Learned estimates of DFT results for real and hypothetical materials:

We ran ML-r2SCAN on TaNi2Ga on BeTe(001) and found that its specific interface energy γ$_{i}$ is 1.1 J m-2.

We ran ML-r2SCAN on the NaGaTiO$_{4}$(100) surface (space group P4/nmm) and found that its γ$_{surf}$ is 0.9 J m-2.

When a sulfur vacancy (V$_{\mathrm{S}}$) in TlSF (space group P4/nmm) is calculated with ML-HSE06 (remark: further charges may be stable), the (+/0) charge transition level above the VBM is 0.9 eV.

When the LaIn$_{4}$O$_{8}$(111) surface (space group Imm2) is calculated with ML-r2SCAN, the γ$_{surf}$ is 0.8 J m-2.